Approximate values from a learned model for materials that may not exist (not simulated directly)

cubic gallium aluminum antimonide Ga₇AlSb₈ [F4̄3m], interstitial H atom by an ML model of the study of a defect (r2SCAN+rVV10, against HSE06's band edges) (remark: further charges may be stable) → ΔHf of the defect at EF = E_VBM + Eg/2 in its most favorable growth limit 1.93 eV
cubic Mg₅FeRu₆ intermetallic [Fm3̄m] by ML-DFT (r2SCAN) → modulus of rigidity (G) 68 GPa
orthorhombic zirconium tin oxide Zr₂SnO₅ [Pmmn], (012) face, from the bulk band edges by ML-DFT (r2SCAN) → ionization energy 5.51 eV
cubic TiN (100)/orthorhombic CaZrO₃ (100) stack by ML-r2SCAN+rVV10 with HSE06 band edges (remark: this method failed a lab check) → barrier height ΦBn 1.07 eV
P42/mnm MoO2(100) on Pm-3m TlBr(110) by ML-r2SCAN+rVV10 with HSE06 band edges (remark: this method failed a lab check) → barrier height ΦBn 1.26 eV
a-Bi₀.₇₂Pb₀.₂Ti₀.₀₈O₁.₄₄ by ML-r2SCAN with HSE06's shift (remark: a learned potential made the glass; this method failed a lab check) → predicted Tauc optical gap 2.98 eV
GaSb₀.₇₅As₀.₂₅/In₀.₂₅Al₀.₇₅As₀.₁₂₅P₀.₈₇₅ interface, (001) orientation, at the in-plane lattice constant of InP by ML-HSE06 + spin-orbit coupling (remark: this method failed a lab check) → CBM of In₀.₂₅Al₀.₇₅As₀.₁₂₅P₀.₈₇₅ relative to GaAs₀.₂₅Sb₀.₇₅ -0.18 eV
monoclinic O₅SbV [C2/c] by ML-r2SCAN+U → predicted electronic band gap 2.49 eV
monoclinic As₂O₇Pt₂ [C2/m] by ML-hybrid DFT (HSE06) → ion-clamped dielectric constant 4.00
HfSiO₄/crystalline Hf interface by ML-DFT (r2SCAN) (remark: a learned potential made the glass; this method failed a lab check) → eWF 3.88 eV
orthorhombic neodymium chromium boride NdCrB₄ [Pbam] by ML-DFT (r2SCAN) → ε∞ (r2SCAN) 27.8
Sn-ended CaSnO₃ (010) covered by Pt₃Sn (111) by ML-r2SCAN+rVV10 with HSE06 band edges → barrier height ΦBn 1.89 eV
Si₀.₉Er₀.₁O₁.₆₇N₀.₁₉/Ge interface by ML-r2SCAN with hybrid band edges (remark: a learned potential made the glass; this method failed a lab check; 4f levels left out) → CBM of Si₀.₉Er₀.₁O₁.₆₇N₀.₁₉ relative to Ge 4.02 eV
cubic calcium gold antimonide Ca₂AuSb [Fm3̄m], Sn on the Sb site by ML-hybrid DFT (HSE06) (remark: further charges may be stable) → (+/0) defect level above the top of the valence band 0.01 eV
monoclinic rubidium antimonide RbSb₂ [C2/m] by ML-r2SCAN+rVV10 → electron band mass 0.28 m0
hexagonal zinc(II) oxide (ZnO) [P6₃mc], interstitial H atom by ML-r2SCAN with HSE06 band edges (remark: further charges may be stable) → (+/0) defect level above the top of the valence band 2.47 eV